Estimates, from a fitted model

# ML-estimated band gap [electron volts]; ML-estimated shear modulus [GPa]; ML-estimated Debye temperature [K]
Ca2ZnSb2 | 0.71, 24.6, 255
Cs2DyAs3Te4 | 0.92, 12.0, 145
K2TeC2 | 2.97, 11.4, 200
Zr0.05Ti0.95SeO4 | 3.37, 29.2, 350
Sr0.02Pb0.98S | 0.45, 29.8, 191
V2O2.96S0.04 | 0.49, 83, 589
RbZn2BI2O3 | 5.34, 12.2, 184
ZnSe0.94Te0.06 | 2.52, 28.5, 274
BeGe0.75Sn0.25P2 | 1.70, 61, 508
Na2SiAs2 (Ibam, No. 72) | 1.52, 13.3, 243
Sr2FeRuO6 | 1.13, 69, 433
In2Ag2Bi2S3Cl8 | 2.12, 12.7, 176
Fe2SbAsS2O4 | 1.55, 22.6, 284
KNb0.08Sb0.92O3 (R3c, No. 161) | 3.65, 48.8, 432
Cs0.2Rb0.8SnI3 | 1.56, 6.9, 114
SbCl0.51Br0.49 | 1.28, 8.5, 142
K0.8Rb0.2Cu3S2 | 1.48, 19.5, 251
LaNd3Rh3AuO12 | 1.47, 62, 373
YH6N2Cl3 | 5.64, 11.0, 289
Rb3Na12La3Sn4Se20 | 2.07, 12.7, 188
B3IrC3 (P21/c) | 1.77, 152, 638
KLaZrO4 | 5.21, 51, 422
HgIn3.9Er0.1As4Se | 0.33, 24.1, 207
GdOSbSe2 | 0.83, 27.7, 210
Ba0.95Ca0.05As2 | 0.72, 20.8, 215
V2BBiO8 | 2.43, 34.4, 357
Mg3Zn6Se8S | 3.12, 23.8, 269
La2PbSe4 | 1.27, 29.8, 209
KGdZnSe3 | 2.81, 16.9, 195
Ag0.9Cu0.1Cd2AlSe4 | 1.82, 17.0, 195
K2HgSe2 | 2.38, 9.6, 153
Ir0.35Si0.65O2 | 1.56, 58, 454